Predictions of a model fitted to DFT for possibly hypothetical materials (not calculations):

## magnesium stannide (Fm-3m), neutral Mg vacancy, Mg-rich
ML-r2SCAN results
unrelaxed formation energy: 1.42 eV

## MgGeO3 (P-1), neutral O vacancy, O-rich
ML-r2SCAN results
unrelaxed formation energy: 4.65 eV

## Be2SnGeP4 (P2221), neutral Sn vacancy, Sn-rich
ML-r2SCAN results
unrelaxed formation energy: 4.37 eV

## ScFe3S4 (Pm-3n), neutral Sc vacancy, Sc-rich
ML-r2SCAN results
unrelaxed formation energy: 4.55 eV

## Ni2B2O5 (P-1), neutral Ni vacancy, Ni-rich
ML-r2SCAN results
unrelaxed formation energy: 5.3 eV

## BiY5Sb4 (I4/m), neutral Sb vacancy, Sb-rich
ML-r2SCAN results
unrelaxed formation energy: 3.83 eV

## Ba2InNbO6 (Fm-3m), neutral Nb vacancy, Nb-rich
ML-r2SCAN results
unrelaxed formation energy: 19.4 eV

## Ru2Ba3O7 (Ccce), neutral Ru vacancy, Ru-rich
ML-r2SCAN results
unrelaxed formation energy: 4.06 eV

## SnTiBa2O6 (Fm-3m), neutral O vacancy, O-rich
ML-r2SCAN results
unrelaxed formation energy: 5.5 eV

## Zn3Mn2Ga9 (Immm), neutral Zn vacancy, Zn-rich
ML-r2SCAN results
unrelaxed formation energy: 0.65 eV

## copper germanium sulfide (Imm2), neutral S vacancy, S-rich
ML-r2SCAN results
unrelaxed formation energy: 2.61 eV

## SbSiSe3 (R-3), neutral Si vacancy, Si-rich
ML-r2SCAN+rVV10 results
unrelaxed formation energy: 3.50 eV